Values estimated by a neural network for known or invented materials

ML-DFT-r2SCAN predicts that dilute-limit Zr incorporation in beta-Hf has a heat of solution from its element of 0.28 eV.

ML-DFT-r2SCAN gives Mg3MnSe4I4O6 [I4/mmm] a formation energy of -1.27 eV/atom.

ML-DFT-r2SCAN predicts that amorphous aluminum silicon yttrium oxynitride (Al0.52Si0.36Y0.12O0.911N0.513) (remark: a learned potential made the glass) has a formation energy of -2.40 eV/atom.

ML-DFT-r2SCAN predicts that IrSr on a-Al2O3, interfacial oxygen 2 nm⁻² (remark: a learned potential made the glass) has a unrelaxed work of separation of 2.18 J/m².

ML-r²SCAN+rVV10 predicts that a (0001) slab of InSiS3 [P-31m] has an ionization potential of 6.53 eV.

ML-r²SCAN+rVV10 with HSE06 band edges predicts that a MnAs(10-11) [P63/mmc]/SiO2(01-11) [P3221] stack (remark: this method failed a lab check) has an electron barrier of 3.26 eV.

ML-RPBE gives a (101) slab of AgCuPtS2 [P21/c] an adsorption energy of O by RPBE of 1.77 eV.

ML-DFT-r2SCAN predicts that La2CePN5 [P4/ncc] has an electronic permittivity by r2SCAN of 9.1.

ML-r²SCAN+rVV10 with HSE06 band edges predicts that ML GaS in contact with NiTe2 (remark: this method failed a lab check) has an electron barrier of 0.98 eV.

ML-r²SCAN+rVV10 with HSE06 band edges gives ML MoTe2 in contact with 1T-TaS2 (remark: this method failed a lab check) an electron barrier of 1.16 eV.

ML-r²SCAN+rVV10 gives RuAl(110) on TaN(10−11) (ε-TaN structure) (remark: this method failed a lab check) a work of separation of 3.52 J/m².

ML-DFT-r2SCAN predicts that a (110) slab of MgBa3S4 [Pmn21] has a surface energy of 0.44 J/m2.

ML-DFT-r2SCAN predicts that MnGaB [Pmmn] has an estimated band gap of 0.00 eV.

ML-DFT-HSE06 predicts that Cs2Sr(CO3)2 [R-3m] has an estimated band gap of 5.89 eV.

ML-r²SCAN+rVV10 gives a neutral v_Ga center in ZnGa2Te4 [I-4] (Ga-rich) a formation energy of 2.71 eV.

ML-DFT-r2SCAN predicts that a ZrPd3 contact to AlN(10-10) has an interface energy of 2.09 J/m².